Surrogate-model predictions

wurtzite GaN, +2 state of Cr_i; ML-r2SCAN; migration barrier 1.49 eV
Ge (Fd-3m), F in interstitial configuration carrying total charge +1, diamond-cubic; ML-HSE06; rate-limiting migration barrier 1.64 eV
monoclinic Ga2O3, N_i defect and Hf on the Ga sublattice on neighbouring sites; ML-estimated HSE06; binding energy (positive if they attract) (between neutral defects) 2.31 eV
In0.5Ga0.5As, with In and Ga in alternate (001) planes (the real alloy is mostly random), Y on Ga's site next to interstitial Fe; ML-estimated HSE06; binding energy associated with Y_Ga(0) + Fe_i(0) → Y_Ga–Fe_i(0) 0.15 eV
monoclinic HfO2, single Li interstitial and substitutional Ta on the Hf site side by side; ML-predicted HSE06; binding energy with the Fermi level at mid-gap -0.13 eV
BN (F-43m), Li atom at an interstitial site beside C on the B site; ML-predicted HSE06; binding energy (positive if they attract) (C_B(-1) + Li_i(+1) → C_B–Li_i(0)) 2.52 eV
molybdenite (MoS2) (P63/mmc), nearest-neighbor pair of an O_i interstitial and scandium at a molybdenum site; estimated HSE06 (remark: shallow levels aren't counted); thermodynamic 0/-1 level above the valence band 0.09 eV
zinc-blende InP, K atom at an interstitial site beside a P vacancy; surrogate HSE06; energy gain upon v_P(+1) + K_i(+1) → v_P–K_i(+2) 0.16 eV